Estimates, from a fitted model

Columns: ML-estimated enthalpy of formation ΔH_f [eV/atom]; ML-estimated Debye temperature [K]; ML-estimated average volume per atom [Å³]; ML-estimated highest zone-center phonon frequency [cm⁻¹]
LiNiF3: -2.61 520 10.00 559
LuO (lutetium monoxide): -3.09 350 13.05 375
LaH (lanthanum monohydride): -0.58 260 20.3 674
Cu8SnTe6: -0.17 200 22.3 208
Gd9Sn4: -0.71 210 29.2 157
Rb2AgInCl6: -1.63 180 28.2 300
MgNi: -0.15 400 14.40 287
PrSbO3: -2.68 300 15.99 662
YAl9Pd3: -0.61 460 17.13 366
Ta0.83Mo0.17: -0.08 280 17.68 196
MoF2: -2.21 280 13.80 502
GaCl (gallium monochloride): -0.92 190 25.6 193
KSiIO6 (P312): -1.59 390 13.99 813
Sc2Sn2O7: -2.85 600 11.59 794
CdH2: 0.17 240 12.43 1407
Ni4N3: 0.06 490 9.38 652
Mn3N1.755O0.195 (I4/mmm): -0.50 500 10.71 651
Tb3MgBr11: -2.09 150 30.6 245
Zr5Ga3: -0.59 340 20.2 265
Li2Mg11P8: -0.85 490 20.4 373
KHCl2: -1.53 230 23.6 1307
BaSb2(H4O3)6 (P3): -1.23 360 9.00 3186
P5AuO14: -2.03 330 13.56 1327
ScI3 (scandium iodide): -1.40 130 38.3 248